Task: estimate the ML-r2SCAN meta-GGA result for Ni<sub>4</sub>CaP<sub>2</sub> in C2/m, no. 12.
Answer: resistivity times mean free path along worst axis 25.7 ×10⁻¹⁶ Ω m²

Task: estimate the ML-r2SCAN meta-GGA result for Zr6InC in R-3.
Answer: resistivity times mean free path along worst axis 24.3 ×10⁻¹⁶ Ω m²

Q: What does ML-r2SCAN meta-GGA give for Pd<sub>9</sub>Mn<sub>2</sub>Te in P4/mmm, no. 123?
A: The resistivity times mean free path along worst axis is 18.8 ×10⁻¹⁶ Ω m².

Q: What does ML-r2SCAN+U give for Ag<sub>6</sub>CdPuI<sub>4</sub>F<sub>12</sub> in R3m, no. 160?
A: The resistivity times mean free path along worst axis is 317 ×10⁻¹⁶ Ω m².

Task: estimate the ML-r2SCAN meta-GGA result for Ge<sub>5</sub>In<sub>2</sub>Si<sub>2</sub> in Cmce, no. 64.
Answer: resistivity times mean free path along worst axis 87 ×10⁻¹⁶ Ω m²

Q: What does ML-r2SCAN meta-GGA give for GaCu<sub>2</sub>SrP in I4mm, no. 107?
A: The resistivity times mean free path along worst axis is 18.0 ×10⁻¹⁶ Ω m².

Task: estimate the ML-r2SCAN meta-GGA result for AlFe<sub>5</sub>Zr<sub>2</sub>B<sub>2</sub> in P4/mbm, no. 127.
Answer: resistivity times mean free path along worst axis 29.9 ×10⁻¹⁶ Ω m²

Q: What does ML-r2SCAN meta-GGA give for Ba12In4Sn2N3 in P21/m?
A: The resistivity times mean free path along worst axis is 296 ×10⁻¹⁶ Ω m².

Q: What does ML-r2SCAN meta-GGA give for CuMnCr in Imm2, no. 44?
A: The resistivity times mean free path along worst axis is 29.2 ×10⁻¹⁶ Ω m².

Q: What does ML-r2SCAN+rVV10 give for GaYCa<sub>2</sub>S<sub>2</sub> in P4/mbm, no. 127?
A: The resistivity times mean free path along worst axis is 161 ×10⁻¹⁶ Ω m².

Task: estimate the ML-r2SCAN meta-GGA result for Pb3Zr2In3 in I222.
Answer: resistivity times mean free path along worst axis 25.8 ×10⁻¹⁶ Ω m²

Q: What does ML-r2SCAN+rVV10 give for RhLaSi in P4/nmm, no. 129?
A: The resistivity times mean free path along worst axis is 37.1 ×10⁻¹⁶ Ω m².

Q: What does ML-r2SCAN meta-GGA give for SnIn<sub>2</sub>La in P2<sub>1</sub>/m, no. 11?
A: The resistivity times mean free path along worst axis is 31.8 ×10⁻¹⁶ Ω m².

Task: estimate the ML-r2SCAN meta-GGA result for Ni<sub>5</sub>Ir<sub>4</sub>Sc in P4/mmm, no. 123.
Answer: resistivity times mean free path along worst axis 21.8 ×10⁻¹⁶ Ω m²

Q: What does ML-r2SCAN meta-GGA give for Hf2WAl3 in R-3m?
A: The resistivity times mean free path along worst axis is 16.1 ×10⁻¹⁶ Ω m².

Q: What does ML-r2SCAN meta-GGA give for CdZnNi<sub>2</sub>Ca<sub>4</sub> in R-3m, no. 166?
A: The resistivity times mean free path along worst axis is 14.2 ×10⁻¹⁶ Ω m².

Q: What does ML-r2SCAN meta-GGA give for Pd<sub>2</sub>Ag<sub>2</sub>Ga<sub>2</sub>Li<sub>5</sub> in P4<sub>2</sub>/mmc, no. 131?
A: The resistivity times mean free path along worst axis is 15.3 ×10⁻¹⁶ Ω m².

Task: estimate the ML-r2SCAN meta-GGA result for Zn<sub>4</sub>PtMg in Cmcm, no. 63.
Answer: resistivity times mean free path along worst axis 15.6 ×10⁻¹⁶ Ω m²

Task: estimate the ML-r2SCAN+rVV10 result for CuKSe2 in P3m1.
Answer: resistivity times mean free path along worst axis 175 ×10⁻¹⁶ Ω m²

Q: What does ML-r2SCAN meta-GGA give for Au<sub>5</sub>Co<sub>2</sub>Y<sub>4</sub> in P4/nbm, no. 125?
A: The resistivity times mean free path along worst axis is 31.6 ×10⁻¹⁶ Ω m².

Task: estimate the ML-r2SCAN meta-GGA result for ZnZr<sub>2</sub> in Pnma, no. 62.
Answer: resistivity times mean free path along worst axis 33.3 ×10⁻¹⁶ Ω m²

Task: estimate the ML-r2SCAN meta-GGA result for PtV<sub>2</sub>B<sub>6</sub> in P6/mmm, no. 191.
Answer: resistivity times mean free path along worst axis 18.9 ×10⁻¹⁶ Ω m²

Task: estimate the ML-r2SCAN meta-GGA result for Tl3AuSn3Ge2 in P-62m.
Answer: resistivity times mean free path along worst axis 20.8 ×10⁻¹⁶ Ω m²

Task: estimate the ML-r2SCAN meta-GGA result for ScY<sub>4</sub>As<sub>5</sub> in I4/m, no. 87.
Answer: resistivity times mean free path along worst axis 88 ×10⁻¹⁶ Ω m²

Q: What does ML-r2SCAN+rVV10 give for Sr8Ni16Sn3N6 in Imma?
A: The resistivity times mean free path along worst axis is 100 ×10⁻¹⁶ Ω m².

Task: estimate the ML-r2SCAN meta-GGA result for Ag<sub>3</sub>Cu<sub>2</sub>Zn<sub>12</sub>V in C2/m, no. 12.
Answer: resistivity times mean free path along worst axis 25.6 ×10⁻¹⁶ Ω m²

Q: What does ML-r2SCAN+rVV10 give for BiYDy<sub>3</sub>La<sub>3</sub>Sb<sub>4</sub> in P4/mmm, no. 123?
A: The resistivity times mean free path along worst axis is 20.9 ×10⁻¹⁶ Ω m².

Q: What does ML-r2SCAN meta-GGA give for In<sub>4</sub>ZnNi in I4/mcm, no. 140?
A: The resistivity times mean free path along worst axis is 14.8 ×10⁻¹⁶ Ω m².

Q: What does ML-r2SCAN meta-GGA give for Au<sub>7</sub>PtGa<sub>8</sub>In<sub>32</sub>Sr<sub>16</sub> in P-3m1, no. 164?
A: The resistivity times mean free path along worst axis is 68 ×10⁻¹⁶ Ω m².

Task: estimate the ML-r2SCAN meta-GGA result for In<sub>2</sub>Sr<sub>9</sub>La in R-3m, no. 166.
Answer: resistivity times mean free path along worst axis 86 ×10⁻¹⁶ Ω m²

Task: estimate the ML-r2SCAN meta-GGA result for AlPd<sub>4</sub>Ni in Cmmm, no. 65.
Answer: resistivity times mean free path along worst axis 16.0 ×10⁻¹⁶ Ω m²

Task: estimate the ML-r2SCAN meta-GGA result for MgPdIn4 in I4/mcm.
Answer: resistivity times mean free path along worst axis 18.8 ×10⁻¹⁶ Ω m²